# Estimates from a network trained on simulations for possibly hypothetical materials

Q: What does ML-DFT (r2SCAN) give for the (Mg_In + In_Mg) defect complex in La₂InMgO in P4/mmm, tetragonal (charge: 0)?
A: The ΔE for site exchange of a nearby atom pair is 1.46 eV.

Q: What does ML-r²SCAN+rVV10 give for the (Si_P + P_Si) defect complex in Al₁₇Si₂P₁₇ in R3m, rhombohedral (charge: 0)?
A: The ΔE for site exchange of a nearby atom pair is 0.09 eV.

Q: What does ML-DFT (r2SCAN) give for the (In_Zn + Zn_In) defect complex in Ir₅ZnIn₂B₂ in P4/mbm, tetragonal (charge: 0)?
A: The ΔE for site exchange of a nearby atom pair is 0.23 eV.

Task: estimate the ML-DFT (r2SCAN) result for the (In_Lu + Lu_In) defect complex in CsNa₂Lu₁₀In₅O₂₄ in Ia-3d, cubic (charge: 0).
Answer: ΔE for site exchange of a nearby atom pair 0.33 eV

Task: estimate the ML-DFT (r2SCAN) result for the (Ag_Bi + Bi_Ag) defect complex in TiAgGeBiO₆ in P4/n, tetragonal (charge: 0).
Answer: ΔE for site exchange of a nearby atom pair 0.92 eV

Q: What does ML-DFT (r2SCAN) give for the (Co_P + P_Co) defect complex in CrCoP₂ in Pmc2₁, orthorhombic (charge: 0)?
A: The ΔE for site exchange of a nearby atom pair is 3.43 eV.

Task: estimate the ML-DFT (r2SCAN) result for the (Au_In + In_Au) defect complex in CsAuTlIn₃ in Cmcm, orthorhombic (charge: 0).
Answer: ΔE for site exchange of a nearby atom pair 0.38 eV

Q: What does ML-DFT (r2SCAN) give for the (Ga_Ti + Ti_Ga) defect complex in TiGa₃ in I4/mmm, tetragonal (charge: 0)?
A: The ΔE for site exchange of a nearby atom pair is 2.47 eV.

Q: What does ML-DFT (r2SCAN) give for Na and Si on each other's sites in Na4SiTe4 in P-43m (charge: 0)?
A: The ΔE for site exchange of a nearby atom pair is 2.25 eV.

Task: estimate the ML-DFT (r2SCAN) result for Ta and Ni on each other's sites in NiTa2O6 in P-1 (charge: 0).
Answer: ΔE for site exchange of a nearby atom pair 1.47 eV

Q: What does ML-r²SCAN+rVV10 give for Zn and Ca on each other's sites in CaZn2Se3 in Cc (charge: 0)?
A: The ΔE for site exchange of a nearby atom pair is 0.45 eV.

Task: estimate the ML-DFT (r2SCAN) result for Ti and Ge on each other's sites in TiGeO4 in P-1 (charge: 0).
Answer: ΔE for site exchange of a nearby atom pair -0.04 eV